# Surrogate-model predictions

[ML-DFT-r2SCAN] AsRu₃C in Pm3̄m, #221: total magnetic moment per atom = 0.000 μB/atom
[ML-r²SCAN+U] GaV(P₂O₇)₂ in P1, #1: C66 = 46.7 GPa
[ML-r²SCAN shifted to the HSE06 gap] Ba₆Mg₂PdPtO₁₂ in R3̄c, #167: direct absorption edge (α = 1 μm⁻¹) = 3.56 eV
[ML-r²SCAN+U] CsKInCoO₄ in I4̄2d, #122: estimated rate of change of the minimum vertical gap with the natural logarithm of volume = -0.08 eV
[ML-DFT-r2SCAN] YTa₃TiSnC₃ in P3̄m1, #164: mean interband ε″ (800–2500 nm) = 37.8
[ML-DFT-r2SCAN] Ca₁₂Ni₆Si in Im3̄, #204: Fermi-level density of states = 0.67 per eV per atom
[ML-DFT-r2SCAN] Zr3Co2Zn in P4/mmm: magnetisation μ0M = 0.216 T
[ML-DFT-r2SCAN] As₂In₈Ga in P4/mmm, #123: DOS at EF = 0.412 per eV per atom
[ML-r²SCAN+U] SrLaFeTaO6 in Pc: magnetisation μ0M = 0.001 T
[ML-r²SCAN + SOC] Pb7Cl2F12 in P-6: electronic band gap at the r2SCAN+SOC level = 4.28 eV
[ML-DFT-HSE06] LiMg2Sn2SbSe7 in P-1: estimated fundamental gap including spin–orbit effects = 0.99 eV
[ML-r²SCAN shifted to the HSE06 gap] K₂AlF₅ (potassium pentafluoroaluminate) in C2/c, #15: absorption coefficient at 589 nm from direct transitions = 0.0 per μm
[ML-DFT-r2SCAN] Cd₆TeSe₅ in Pmm2, #25: band gap Eg neglecting spin-orbit coupling (r2SCAN) = 0.95 eV
[ML-DFT-r2SCAN] Sr₈Y₆Pt₃S₉ in I4̄m2, #119: reflectance at a wavelength of 633 nm = 27.5 %
[ML-DFT-r2SCAN] SrCuO(PO4) in C2/c: total magnetic moment per atom = 0.000 μB/atom
[ML-DFT-r2SCAN] Ti₂Ga in P6₃/mmc, #194: interband part of Im ε(ω) at a photon energy of 1.25 eV = 25.4